Crystal  Space group  Case  Theory  Remark  Result
glassy Al15.9Hf10.4Nb8.3O65.4  -  -  ML-r²SCAN+rVV10  a learned potential made the glass  formation energy -3.27 eV/atom
Ba3Ge2H2O6  R-3m  -  ML-r²SCAN+rVV10  -  hole mass 4.0 m_e
rhombohedral Rh4Ru8Ga3Ge  R-3m  -  ML-r2SCAN meta-GGA  -  plasma frequency 4.35 eV
P6_3/mmc MoSe2(0001) with a P-6m2 WN(0001) overlayer  -  -  ML-r²SCAN+rVV10 with HSE06 band edges  this method failed a lab check  electron barrier 0.65 eV
TaH6C2O2Br3  Pbcn  -  ML-HSE06 hybrid DFT  -  electronic permittivity 3.09
fcc silver  -  single cobalt impurity atom  ML-r2SCAN meta-GGA  -  heat of solution from its element 1.19 eV
monoclinic TbSb3Te6  P2_1/m  -  ML-r²SCAN+rVV10  4f levels left out  estimated band gap 0.45 eV
Fm-3m PbTe(100) on R-3m AgInO2(11-20)  -  -  ML-r²SCAN+rVV10  this method failed a lab check  work of separation 0.84 J/m²
GdB6 on Si(110)  -  -  ML-r²SCAN with HSE06 band edges  this method failed a lab check; 4f levels left out  electron barrier 0.41 eV
amorphous Nd1O1.09N0.27 on GaN  -  -  ML-r²SCAN with hybrid band edges  a learned potential made the glass; this method failed a lab check; 4f levels left out  electron barrier 0.75 eV
trigonal MgAlAsTe  P3m1  -  ML-r2SCAN meta-GGA  -  electronic permittivity by r2SCAN 6.83
Si0.53125Ge0.46875/Hg0.25Zn0.5Cd0.25S on Ge(110)  -  -  ML-HSE06 with spin–orbit coupling  this method failed a lab check  electron barrier from the first layer into the second -0.41 eV